Hf5Ti2Mo3PtO25 in P-3m1 by ML-DFT-HSE06 => estimated energy band gap 3.53 eV
ScNbRh6 in Fm-3m by ML-DFT-r2SCAN => estimated energy band gap 0.00 eV
Bi₅As₃S₃ in Pmm2 by ML-r2SCAN+rVV10 => shear modulus 20.7 GPa
intermetallic HoNi₂Zr₅ in Immm, (103)-oriented surface by ML-BEEF-vdW, on RPBE's structures => BEEF-vdW oxygen adsorption energy E_ads -3.31 eV
Pnma LaGaO3(001) on P63/mmc MoTe2(0001), fit 2 by ML-r2SCAN+rVV10 with HSE06 band edges => valence band offset of the film with respect to the substrate -2.22 eV
As (0001)/ML TiS₃ by ML-r2SCAN+rVV10 => work of separation without relaxation 0.32 J/m2
monoclinic Ga₂O₃ (100) grown on rhombohedral GeTe (112̄0) by ML-r2SCAN+rVV10 with HSE06 band edges => valence band offset of the film with respect to the substrate -3.21 eV
amorphous C85N8Si7 at 2.709 g/cm³ by ML-r2SCAN+rVV10 (remark: a learned potential made the glass) => formation energy per atom 0.46 eV atom⁻¹
intermetallic BaPdIn in Pbcm by ML-DFT-r2SCAN => shear modulus 16.8 GPa
trichloroethane in P2₁/c, (010)-oriented surface by ML-r2SCAN+rVV10 => surface energy σ 0.12 J/m2
non-crystalline Mg₀.₅₁Al₀.₃₇Sr₀.₁₂O₁.₁₈₅ by ML-r2SCAN with HSE06's shift (remark: a learned potential made the glass; this method failed a lab check) => estimated Eg (Tauc) 4.68 eV
barium magnesium silicide Ba₂Mg₅Si₃ in P4mm by ML-DFT-r2SCAN => estimated energy band gap 0.00 eV